Machine-learning estimates, not calculations

| formula | space group | case | theory | result |
|---|---|---|---|---|
| HfO2 | Pca21 | I on O moving with a neighbouring V_O [+3], polar orthorhombic | ML-estimated r2SCAN | hopping barrier for long-range diffusion 2.1 eV |
| SiC | P63mc | vacancy-mediated sodium diffusion, 4H, on Si's site, paired with a vacancy of Si, charge +1 | estimated r2SCAN | activation energy for migration 4.96 eV |